| formula | functional | remark | ρ [g/cc] |
|---|---|---|---|
| 56.1In$_2$O$_3$-30.8Ga$_2$O$_3$-13.1GeO$_2$ glass (mol%) | ML-r2SCAN+rVV10 | a learned potential made the glass | 6.24 |